These calculated values have been blurred a little, so none is exact.

The short answer is that the approximate HSE06 association energy for neutral defects (energy released on pairing) for the In_{Ge}–Sb_{Ge} center in germanium-I is 0.84 eV.
The entry for the Mo0.75W0.25Se2/MoSe2 vdW heterojunction (remark: this method failed a lab check: barrier for holes) records the approximate r2SCAN+rVV10 with HSE06 band edges valence band offset Ev(bottom layer) − Ev(top layer) as 0.0 eV.
As for fcc Ag(100) grown on tetragonal PbTiO3(100) (remark: this method failed a lab check: work of separation), the ideal work of separation (W_sep) with approximate r2SCAN+rVV10 comes out at about 1.4 J/m2.
Modelling MoTeS on HfSeS with approximate r2SCAN+rVV10 with HSE06 band edges, one finds that the conduction band offset Ec(top layer) − Ec(bottom layer) is -0.22 eV.
Next is C on Ga's site next to C on Ga's site in wurtzite GaN (P63mc), where approximate HSE06 puts the association energy for EF at the CBM (energy released on pairing) at about 2.44 eV.
This section concerns substitutional P on Si site 3 (4 Ti and 2 Si neighbors) in layer 1 of the a-Ti0.50(Si,Ge)0.50/Si0.5Ge0.5 interface (sample 6), whose change in electron barrier height (ΔΦB,n) in approximate r2SCAN (VASP, unrelaxed, cells: 2, k points: 2) is 0.04 eV.
For the conduction band offset Ec(second layer) − Ec(first layer) for In0.125Ga0.875P/GaAs0.0625P0.9375 on GaP(110), the approximate HSE06 + SOC value is 0.13 eV.
The ideal work of separation (W_sep) obtained with approximate r2SCAN+rVV10 for Fm-3m Ag(111) on Cmcm Ca3VN3(010) (remark: this method failed a lab check: work of separation) is 1.27 J/m2.
Here the energy at the top of the highest solute-atom jump for Vac_{Zr}-mediated Cr_{Zr} diffusion in rock salt zirconium mononitride (Fm-3m, cubic) (remark: The lowest form has the vacancy as far from the guest as the definition allows, so they may repel, and be kept together only by the definition) is given by approximate r2SCAN as 1.46 eV.
Q: What is the approximate HSE06 metastable (-/2-) thermodynamic transition level above the valence band edge for the Be_{Ga}–Vac_{Sb} center in zinc blende gallium antimonide (F-43m, cubic) (remark: the host may rearrange around Be_Ga–v_Sb(-2))? A: about 0.6 eV.
[approximate r2SCAN] The lowest obtained energy ΔE_min at 4.8 Å defect spacing and charge +1, measured from the closest-pair configuration for the F_{O}–Zr_{Hf} center in HfO2 (hafnia) (Pca21, orthorhombic) is -0.02 eV.
Based on approximate r2SCAN, the energy barrier for three-dimensional migration for diffusion of interstitial H in zinc blende gallium antimonide (F-43m, cubic, 1- charge state) is estimated at about 1.02 eV.
Applied to B for Ge in the film (site 3, with 5 Ti, 1 Ge and 1 Si as neighbours) at a contact of amorphous Ti0.50(Si,Ge)0.50 on Si0.5Ge0.5, sample 13, approximate HSE06 (VASP, unrelaxed) gives the segregation energy ΔE_seg vs. bulk as -0.74 eV.
The table lists the approximate r2SCAN (VASP, relaxed) change in electron barrier height (ΔΦB,n) for a-Ni0.50Ge0.50/Ge interface model 1 with C_Ge in plane 1 (site 2, 4 Ge in the first shell) as about 0.00 eV.
The approximate dielectric-dependent hybrid + SOC data give the conduction band offset Ec(second layer) − Ec(first layer) for the junction between LaYO3 and BiIn0.5Y0.5O3 on BiIn0.5Y0.5O3(001) (remark: this method failed a lab check: barrier for electrons) as about -2.4 eV.
